{"formula": "AlNi2Fe6", "sg": "R-3", "xc": "ML-DFT (r2SCAN)", "plasma frequency ω_p [eV]": 5.28}
{"formula": "LaBa2O", "sg": "Cmme", "xc": "ML-r2SCAN+rVV10", "plasma frequency ω_p [eV]": 1.84}
{"formula": "Sc4MgZn3", "sg": "R-3m", "xc": "ML-DFT (r2SCAN)", "plasma frequency ω_p [eV]": 3.46}
{"formula": "Sr2MgPt7P3", "sg": "I-4m2", "xc": "ML-DFT (r2SCAN)", "plasma frequency ω_p [eV]": 2.60}
{"formula": "SnPd4Ba2Ge3", "sg": "R-3m", "xc": "ML-DFT (r2SCAN)", "plasma frequency ω_p [eV]": 4.40}
{"formula": "RhZr5", "sg": "P4/mmm", "xc": "ML-DFT (r2SCAN)", "plasma frequency ω_p [eV]": 4.09}
{"formula": "Sn2Ti5GeSb3", "sg": "R-3", "xc": "ML-DFT (r2SCAN)", "plasma frequency ω_p [eV]": 2.20}
{"formula": "YHf5Ga2Si5Pt5", "sg": "P-3m1", "xc": "ML-DFT (r2SCAN)", "plasma frequency ω_p [eV]": 2.63}
{"formula": "Zr2Pd2Ag", "sg": "I4/mmm", "xc": "ML-DFT (r2SCAN)", "plasma frequency ω_p [eV]": 4.00}
{"formula": "Zn3Pt4Y2Ge", "sg": "P-4m2", "xc": "ML-DFT (r2SCAN)", "plasma frequency ω_p [eV]": 4.17}
{"formula": "Ru2Ag2Fe5Al3", "sg": "P42/mcm", "xc": "ML-DFT (r2SCAN)", "plasma frequency ω_p [eV]": 3.92}
{"formula": "Ti3Al4Si4PdPt5", "sg": "Immm", "xc": "ML-DFT (r2SCAN)", "plasma frequency ω_p [eV]": 2.46}
{"formula": "CoNi7Ge4Rh6", "sg": "P-3m1", "xc": "ML-DFT (r2SCAN)", "plasma frequency ω_p [eV]": 3.33}
{"formula": "DyZrFe2Si6", "sg": "I-42m", "xc": "ML-DFT (r2SCAN)", "plasma frequency ω_p [eV]": 2.06}
{"formula": "Pd24Fe3Cr2Al10Zr16", "sg": "P4/nmm", "xc": "ML-DFT (r2SCAN)", "plasma frequency ω_p [eV]": 2.89}
{"formula": "Pt5MgSc2", "sg": "Pbam", "xc": "ML-DFT (r2SCAN)", "plasma frequency ω_p [eV]": 2.33}
{"formula": "Ti5SiB9PdPt2", "sg": "P4/mmm", "xc": "ML-DFT (r2SCAN)", "plasma frequency ω_p [eV]": 2.94}
{"formula": "Pt3CuCo8In2Ba6", "sg": "P-1", "xc": "ML-DFT (r2SCAN)", "plasma frequency ω_p [eV]": 1.76}
{"formula": "Fe12Th2Cs2Ge3As6", "sg": "P1", "xc": "ML-DFT (r2SCAN)", "plasma frequency ω_p [eV]": 1.42}
{"formula": "La2Sr2TeP3", "sg": "R-3m", "xc": "ML-DFT (r2SCAN)", "plasma frequency ω_p [eV]": 2.18}
{"formula": "AgZr2Mg", "sg": "P4mm", "xc": "ML-DFT (r2SCAN)", "plasma frequency ω_p [eV]": 3.83}
{"formula": "Au2Pd5As", "sg": "I4/mmm", "xc": "ML-DFT (r2SCAN)", "plasma frequency ω_p [eV]": 4.11}
{"formula": "MgLa2Sr", "sg": "P4mm", "xc": "ML-DFT (r2SCAN)", "plasma frequency ω_p [eV]": 2.37}
{"formula": "Al4InW", "sg": "P6322", "xc": "ML-DFT (r2SCAN)", "plasma frequency ω_p [eV]": 3.93}